Surrogate-model predictions

Compound; Theory; Remark; Result
CsCl-type ThTe(110)/tetragonal MnPd(110) junction; ML-estimated r2SCAN+rVV10; -; work of separation (WoS) 2.49 J/m^2
chalcopyrite AgGaTe2(110)/zircon-type HfSiO4(110) junction; ML-estimated r2SCAN+rVV10; -; work of separation (WoS) 0.37 J/m^2
trigonal Se(10-10)/orthorhombic Ba2ZnBi2(010) junction; ML-estimated r2SCAN+rVV10; -; work of separation (WoS) 0.67 J/m^2
fcc Co(100)/trigonal Ge2Sb2Te5(0001) junction; ML-estimated r2SCAN+rVV10; this method failed a lab check: work of separation; work of separation (WoS) 1.71 J/m^2
cubic MnSe(100)/rhombohedral NaTmS2(10-14) junction; ML-estimated r2SCAN+rVV10; -; work of separation (WoS) 1.18 J/m^2
cubic TaN(100)/hexagonal TaB2(10-11) junction; ML-estimated r2SCAN+rVV10; -; work of separation (WoS) 3.14 J/m^2
tetragonal Ba2Nb5O9(001)/tetragonal CdSnAs2(100) junction; ML-estimated r2SCAN+rVV10; this method failed a lab check: work of separation; work of separation (WoS) 0.77 J/m^2
bcc K(111)/cubic SrCl2(111) junction; ML-estimated r2SCAN+rVV10; this method failed a lab check: work of separation; work of separation (WoS) 0.21 J/m^2
Im-3m Cs(100) on Pm-3m LaMg(100); ML-estimated r2SCAN+rVV10; -; work of separation (WoS) 0.42 J/m^2
tetragonal WSi2(110)/tetragonal BaO2(001) junction; ML-estimated r2SCAN+rVV10; this method failed a lab check: work of separation; work of separation (WoS) 2.26 J/m^2
cubic Cu3Au(100)/monoclinic PbTi3O7(100) junction; ML-estimated r2SCAN+rVV10; this method failed a lab check: work of separation; work of separation (WoS) 1.05 J/m^2
orthorhombic ScGe(010)/cubic InP(110) junction; ML-estimated r2SCAN+rVV10; this method failed a lab check: work of separation; work of separation (WoS) 1.46 J/m^2
tetragonal ZnSnAs2(110)/cubic C(110) junction; ML-estimated r2SCAN+rVV10; -; work of separation (WoS) 2.14 J/m^2
R-3m Ba3Nb2O8(01-15) on Cmcm Sr3Sn2O7(100); ML-estimated r2SCAN+rVV10; -; work of separation (WoS) 0.72 J/m^2
P63/mmc RhTe(10-10) on Im-3m Na(111); ML-estimated r2SCAN+rVV10; -; work of separation (WoS) 1.27 J/m^2
tetragonal Hf3Si2(110)/bcc Li(110) junction; ML-estimated r2SCAN+rVV10; -; work of separation (WoS) 2.18 J/m^2
delafossite PtCoO2(0001)/tetragonal ZrSiS(001) junction; ML-estimated r2SCAN+rVV10; -; work of separation (WoS) 3.29 J/m^2
La(001) on LiNbO3(11−20) (lithium niobate structure); ML-estimated r2SCAN+rVV10; this method failed a lab check: a work of adhesion's change between two substrates; interfacial cleavage energy 1.84 J/m^2
orthorhombic Zr3AlN(010)/tetragonal Ta2Ni(110) junction; ML-estimated r2SCAN+rVV10; -; work of separation (WoS) 4.9 J/m^2
tetragonal BaNb7O9(001)/cubic C(111) junction; ML-estimated r2SCAN+rVV10; this method failed a lab check: work of separation; work of separation (WoS) 2.96 J/m^2
P21/c MoO2(10-1) on Pnnm CrB4(001); ML-estimated r2SCAN+rVV10; -; work of separation (WoS) 3.21 J/m^2
P63/mmc Ti2GaC(0001) on Pmc21 AlGaN2(110) [wurtzite (10-10)]; ML-estimated r2SCAN+rVV10; this method failed a lab check: work of separation; work of separation (WoS) 3.88 J/m^2
fcc Ag(111)/α-MoGe2(101) junction; ML-estimated r2SCAN+rVV10; -; work of separation (WoS) 2.01 J/m^2
zircon-type ZrSiO4(100)/tetragonal Ba2ZrO4(110) junction; ML-estimated r2SCAN+rVV10; -; work of separation (WoS) 1.77 J/m^2
Hf(0001)/CrB-type TaB(101); ML-estimated r2SCAN+rVV10; this method has passed no lab check, and failed one on pairs that react; interfacial cleavage energy 4.3 J/m^2
P4/mmm MnPd(101) on C2/m Zn2V2O7(021); ML-estimated r2SCAN+rVV10; this method failed a lab check: work of separation; work of separation (WoS) 1.82 J/m^2
hexagonal Ru(10-11)/monoclinic Ir4Si5(001) junction; ML-estimated r2SCAN+rVV10; -; work of separation (WoS) 4.24 J/m^2
P-6m2 NbN(10-10) on Fm-3m Co2MnSi(111); ML-estimated r2SCAN+rVV10; -; work of separation (WoS) 3.04 J/m^2
CaCu5-type ThIr5(10-10)/tetragonal MnIr(101) junction; ML-estimated r2SCAN+rVV10; -; work of separation (WoS) 4.67 J/m^2
tetragonal CoPt(001)/cubic LaZn(110) junction; ML-estimated r2SCAN+rVV10; -; work of separation (WoS) 3.75 J/m^2
P63/mmc Ti2GaN(0001) on I41md NbP(103); ML-estimated r2SCAN+rVV10; -; work of separation (WoS) 4.38 J/m^2
Fm-3m NbN(100) on Fd-3m LiZn(111); ML-estimated r2SCAN+rVV10; -; work of separation (WoS) 1.46 J/m^2